| Crystal | Space group | Case | Method | Remark | Result |
|---|---|---|---|---|---|
| fcc zinc | - | dilute-limit Bi incorporation | ML-r²SCAN | - | solution energy E_sol (elemental solute reference) 1.5 eV |
| a-P0.8Y0.2O2.3 in contact with In2AsP | - | - | ML-r2SCAN with hybrid band edges | a learned potential made the glass; this method failed a lab check | conduction band offset (CBO, barrier for electrons) 5.1 eV |
| In4AgCs | #129 | - | ML-PBEsol+SOC | - | bulk resistivity at room temperature 33 μΩ cm |
| Au4Pd16Ag6Fe | #123 | - | ML-r²SCAN | - | formation energy per atom -0.1 eV/atom |
| Be4Si3Cl | Cmmm | - | ML-r²SCAN | - | shear elastic modulus 37 GPa |
| V2AsPO8 | #164 | neutral Vac(V) defect, in the vanadium-rich limit | ML-r²SCAN | - | formation enthalpy 9.2 eV |
| CaGa2AlON3 | P3m1 | - | ML-r²SCAN | - | electron effective mass m* 0.26 m0 |
| FeGe4 | #194 | (10-10) facet | ML-r²SCAN | - | specific surface energy 0.8 J m-2 |
| MgBeSn2As4 | I-4 | Zn on Mg's site, in the growth that favours it most | ML-r2SCAN+rVV10 with HSE06 band edges | further charges may be stable | midgap formation energy 0.0 eV |
| Zr5Si2SbO | #63 | - | ML-r²SCAN | - | shear elastic modulus 80 GPa |
| GdDyAs2 | C2/m | - | ML-r²SCAN | - | bulk elastic modulus 79 GPa |
| Sr3Te15Mo14Ru6W2 | #191 | (11-21) facet | ML-r2SCAN+rVV10 | - | vacuum work function 4.2 eV |
| Ag2CuW2O8 | P-1 | - | ML-r2SCAN+U+rVV10 | - | shear elastic modulus 30 GPa |
| Pr (0001) on top of cubic ZnS (111)B, coincidence cell 3 | - | - | ML-r2SCAN+rVV10 with HSE06 band edges | this method failed a lab check; 4f levels left out | n-type barrier height 1.2 eV |
| Mo2TeS7 | #1 | - | ML-HSE06 | - | estimated band gap 1.8 eV |
| Sr4Co3Sb4Rh11 | #123 | (211) facet | ML-r²SCAN | - | vacuum work function 3.6 eV |
| TaScGe4 | #38 | (102) facet | an ML model of the study of adsorption in HSE06 (starting from r2SCAN's structures) | - | energy of hydrogen adsorption with the Heyd–Scuseria–Ernzerhof (HSE06) functional -0.2 eV |
| Sb (0001) coating on Al-terminated 211 MAX-type Nb2AlC (0001) | - | - | ML-r2SCAN+rVV10 | this method failed a lab check | ideal work of separation (W_sep) 1.1 J m-2 |
| GeAsSe homobilayer | - | - | ML-r2SCAN+rVV10 | this method failed a lab check | interfacial work of separation 0.27 J m-2 |
| C10H12I2N2 | #2 | (113) facet, from the bulk band edges | ML-HSE06 | - | E_vac − E_VBM 5.9 eV |
| amorphous HfZrSiON (26.9 at.% Hf, 6.9 at.% Zr, 4.6 at.% Si, 30.8 at.% O and 30.8 at.% N) | - | - | ML-r2SCAN+rVV10 | a learned potential made the glass | Young's modulus 159 GPa |
| Cu3Au (111)/WS2 (0001) junction | - | - | ML-r2SCAN+rVV10 | this method failed a lab check | separation work 0.7 J m-2 |
| Ca2ZnSnO5 | Ima2 | - | ML-r²SCAN | - | estimated band gap 2.1 eV |
| YTe on Si(001), with segregated Se | - | - | ML-r2SCAN with HSE06 band edges | this method failed a lab check | n-type barrier height 0.3 eV |
| Nd2BeO4 | Cmce | - | ML-r2SCANh | - | static εr 29 |
| interface of BiScO3 with PbGeO3, pseudomorphic on BiScO3(001) | - | - | an ML model of a dielectric-dependent hybrid+SOC | this method failed a lab check | conduction band offset of PbGeO3 with respect to BiScO3 -2.4 eV |
| Al2Mg3Si3O12 | #230 | (100) facet | ML-r2SCAN+U | - | E_vac − E_VBM 6.8 eV |
| NiMg14CaO16 | #123 | - | ML-r2SCAN+U and HSE06 | - | static εr 10 |
| InSiPSe | #160 | (11-20) facet | ML-r²SCAN | - | E_vac − E_VBM 5.3 eV |
| amorphous Y59Ca41 oxynitride with 31% N | - | - | ML-r2SCAN+rVV10 | a learned potential made the glass | Young's modulus 85 GPa |
| P63/mmc Sm(0001) on R-3m Ba3Nb2O8(0001) | - | - | ML-r2SCAN+rVV10 | this method failed a lab check | separation work 0.9 J m-2 |
| amorphous germanium zirconium phosphorus oxide (Ge0.74Zr0.14P0.12O2.06) | - | - | ML-r²SCAN | a learned potential made the glass | εs 6.9 |